A fitted model's guesses.

At the ML-HSE06 with spin–orbit coupling level, the junction between GaSb and Al0.5Ga0.5As0.25Sb0.75 (substrate: In0.5625Al0.4375P(001)) shows an estimated band gap Eg of GaSb of 0.520 eV.